# Predictions of a model fitted to DFT for possibly hypothetical materials (not first-principles results)

Zn₂Ge₂As₃P in C2, No. 5
functional: ML-r2SCAN meta-GGA
conduction-band effective mass: 0.090 mₑ

C14H22N2Sn in Cmcm
functional: ML-r2SCAN meta-GGA
conduction-band effective mass: 2.67 mₑ

SrZrNSF in Amm2, No. 38
functional: ML-r2SCAN meta-GGA
conduction-band effective mass: 0.65 mₑ

ScIn2N3 in P-3m1
functional: ML-r2SCAN meta-GGA
conduction-band effective mass: 0.246 mₑ

ThAgAsO in P4/nmm, No. 129
functional: ML-r2SCAN meta-GGA
conduction-band effective mass: 0.256 mₑ

AgBi₂F₈ in C2/m, No. 12
functional: ML-r2SCAN meta-GGA
conduction-band effective mass: 12.8 mₑ

MgAl₃As₃Te in Pmc2₁, No. 26
functional: ML-r2SCAN meta-GGA
conduction-band effective mass: 0.35 mₑ

C₁₄H₁₂O₈S₄ in P-1, No. 2
functional: ML-r²SCAN+rVV10
conduction-band effective mass: 4.0 mₑ

C34H22N4O8 in P-1
functional: ML-r²SCAN+rVV10
conduction-band effective mass: 6.8 mₑ

C₁₇H₁₃AgClN₃O₄S in P-1, No. 2
functional: ML-r²SCAN+rVV10
conduction-band effective mass: 6.4 mₑ

Na3ScBr6 in Cm
functional: ML-r2SCAN meta-GGA
conduction-band effective mass: 10.1 mₑ

Ba4ZrV3O12 in C2
functional: ML-r²SCAN+U
conduction-band effective mass: 3.4 mₑ

ZrTe₂Se₃S₃ in C2/m, No. 12
functional: ML-r²SCAN+rVV10
conduction-band effective mass: 0.266 mₑ

Cd₂SnGeAs₄ in I-4, No. 82
functional: ML-r²SCAN+rVV10
conduction-band effective mass: 0.050 mₑ

C₂₈H₂₈O₂Mn₂ in P-1, No. 2
functional: ML-r²SCAN+rVV10
conduction-band effective mass: 7.4 mₑ

RbTbSiPb₂S₆ in P-1, No. 2
functional: ML-r2SCAN meta-GGA
conduction-band effective mass: 0.83 mₑ

KNa₂HSe₂O₈ in P-1, No. 2
functional: ML-r2SCAN meta-GGA
conduction-band effective mass: 0.60 mₑ

pyrochlore Tl₂Pt₂O₇
functional: ML-r2SCAN meta-GGA
conduction-band effective mass: 0.45 mₑ

SiPF₇ in R3m, No. 160
functional: ML-r²SCAN+rVV10
conduction-band effective mass: 2.01 mₑ

AuLa(PO4)2 in C2/m
functional: ML-r2SCAN meta-GGA
conduction-band effective mass: 3.0 mₑ

RaGdAgS₃ in C2/m, No. 12
functional: ML-r²SCAN+rVV10
conduction-band effective mass: 0.48 mₑ

Na2MgMn3O8 in C2/m
functional: ML-r²SCAN+U
conduction-band effective mass: 2.25 mₑ

KCoF3 in C2/m
functional: ML-r²SCAN+U
conduction-band effective mass: 25.7 mₑ

RbAgErCl5 in C2/c
functional: ML-r²SCAN+rVV10
conduction-band effective mass: 0.62 mₑ

Li₂CuCS₄ in I-4, No. 82
functional: ML-r2SCAN meta-GGA
conduction-band effective mass: 3.0 mₑ

Cs₃KCu₈H₄O₈ in P-1, No. 2
functional: ML-r2SCAN meta-GGA
conduction-band effective mass: 6.7 mₑ

LiBaLaTe₃ in Cmcm, No. 63
functional: ML-r²SCAN+rVV10
conduction-band effective mass: 0.49 mₑ

InClF₂ in Imma, No. 74
functional: ML-r²SCAN+rVV10
conduction-band effective mass: 0.45 mₑ

Rb2BaBe2F8 in R-3m
functional: ML-r²SCAN+rVV10
conduction-band effective mass: 0.54 mₑ

Cs2LiInAs2 in P3c1
functional: ML-r²SCAN+rVV10
conduction-band effective mass: 0.151 mₑ

Zn5Ni24FeO30 in C2/m
functional: ML-r²SCAN+U
conduction-band effective mass: 0.35 mₑ

C₉H₂₀O₄S₂ in P-1, No. 2
functional: ML-r²SCAN+rVV10
conduction-band effective mass: 3.3 mₑ